Properties predicted by machine learning for possibly hypothetical materials (not simulated directly).

Formula & Functional & n-type barrier height [eV] \\
\hline
Cr(110) coating on 4H-structured SiC(11−20) & ML-r2SCAN+rVV10 with HSE06 band edges & 1.35 \\
TiN(001) coating on La-ended La2SiO5(010) & ML-r2SCAN+rVV10 with HSE06 band edges & 1.43 \\
Pt3Sn(111) on Li2O(111) (antifluorite structure) & ML-r2SCAN+rVV10 with HSE06 band edges & 5.10 \\
Sn(100) on YF3(001) (β-YF3 structure) & ML-r2SCAN+rVV10 with HSE06 band edges & 4.36 \\
Bi(0001) on Sr-ended SrHfO3(101) (orthorhombic perovskite structure) & ML-r2SCAN+rVV10 with HSE06 band edges & 3.53 \\
Cu3Au(111) on GaN(11−20) (wurtzite structure) & ML-r2SCAN+rVV10 with HSE06 band edges & 1.40 \\
Cu3Au(111) coating on BaSO4(001) & ML-r2SCAN+rVV10 with HSE06 band edges & 4.31 \\
Ag(001) coating on SrMoO4(112) & ML-r2SCAN+rVV10 with HSE06 band edges & 0.98 \\
Co(0001) coating on ZnF2(110) & ML-r2SCAN+rVV10 with HSE06 band edges & 1.70 \\
Pt(111) coating on PbF2(110) & ML-r2SCAN+rVV10 with HSE06 band edges & 3.34 \\
La(001) on ZnO(11−20) (wurtzite structure) & ML-r2SCAN+rVV10 with HSE06 band edges & -0.28 \\
Pd(111) coating on BaSO4(001) & ML-r2SCAN+rVV10 with HSE06 band edges & 4.71 \\